ML estimates (not first-principles results).

[ML-r²SCAN+rVV10] VC2SeO8 (space group P1): cohesive energy (E_coh) = 5.30 eV per atom